* GePdTe4 (100) surface (Cmc2_1): ML-r2SCAN+rVV10 E_surf 0.3 J m-2
* Sr4MgSi2N6 (Fddd), N vacancy: ML-DD-RSH-CAM (remark: further charges may be stable) (+/0) level relative to the valence band maximum 3.0 eV
* NSc3 (P6_322): ML-r²SCAN electrical resistivity at 300 K 74 micro-ohm cm
* ordered Cd0.2Mg0.8Se (I-4m2), migration of the Se interstitial, path: the easiest: ML-r2SCAN on a learned potential's paths E_m 0.4 eV